About these data: all values are estimated by a machine-learned model of the named method and are neither calculated nor measured. Some random noise has been added.

ML-predicted r2SCAN meta-GGA interface segregation energy for iron at an interstitial site at the buried interface of La (fcc)-covered Si (111) (remark: an idealized interface): -2.1 eV.
Note that the ML-predicted r2SCAN meta-GGA segregation energy per atom (most stable interface position minus a position inside the semiconductor) for the YGa6/Si (111) interface with tin on a host lattice site (remark: an idealized interface) is about -0.3 eV.
Modelling a single gold interstitial at the junction of MoN and Si (001) (remark: an idealized interface) with ML-predicted r2SCAN meta-GGA, one finds that the bulk-to-interface segregation energy is -1.4 eV.
Method: ML-predicted r2SCAN meta-GGA; property: interfacial dopant segregation energy; structure: substitutional aluminum on the Si site in the interfacial region of Cr/Si (001) (remark: an idealized interface); value: -1.2 eV.
Note that the ML-predicted r2SCAN meta-GGA dopant segregation energy for an interstitial chlorine atom located at the Ge (110)/CaGe boundary (remark: an idealized interface) is -2.35 eV.
For the dopant segregation energy for lithium at an interstitial site at the interface of amorphous Hf0.6Mg0.4O1.6 on Si (001) (remark: an idealized interface; a learned potential made the glass), the ML-predicted r2SCAN meta-GGA value is -2.1 eV.
For the segregation energy for substitutional tellurium at the buried interface of amorphous HfO2-covered Ge (001) (remark: an idealized interface; a learned potential made the glass), the ML-predicted r2SCAN meta-GGA value is -0.58 eV.
With the ML-predicted r2SCAN meta-GGA functional, the segregation energy per dopant atom for one aluminum atom in an interstitial position at the junction of amorphous HfO2 and Si3Ge (001) (remark: an idealized interface; a learned potential made the glass) works out to -3.8 eV.
Within ML-predicted r2SCAN meta-GGA, the best-site segregation energy for boron occupying one Si site sitting between the SrSi film and the Si (110) surface (remark: an idealized interface) comes to about -0.6 eV.
With ML-predicted r2SCAN meta-GGA, the segregation energy per atom (most stable interface position minus a position inside the semiconductor) for tellurium at a site normally held by Ge at the interface that Ge (001) forms with Y (remark: an idealized interface) is -3.6 eV.
Checked the ML-predicted r2SCAN meta-GGA minimum segregation energy (interface minus semiconductor interior, at the most favourable site) for Ca5Ge3 on Ge (001) with an interstitial iron atom at the interface (remark: an idealized interface) and got -1.4 eV.
Density functional theory with ML-predicted r2SCAN meta-GGA puts the segregation energy (final minus initial energy as the dopant leaves the semiconductor interior for the best interface site) for the fluorine interstitial placed at the ErBi (relaxed from COD 1539423)-on-Si (111) interface (remark: an idealized interface) at -3.3 eV.
Going by ML-predicted r2SCAN meta-GGA, the best-site segregation energy for substitutional arsenic on the Ge site at the interface between HfAl3 (D023) and Ge (110) (remark: an idealized interface) should be -1.6 eV.
The ML-predicted r2SCAN meta-GGA value of the dopant segregation energy (positive if the dopant prefers the semiconductor interior to every interface site) for the NiB/Si (110) heterointerface hosting a substitutional carbon atom (remark: an idealized interface) is -0.9 eV.
The ML-predicted r2SCAN meta-GGA functional places the segregation energy (best interface site versus semiconductor bulk, negative values favour pile-up) for an interface between V and SiGe (001) containing the B_Si substitutional defect (remark: an idealized interface) at -0.8 eV.
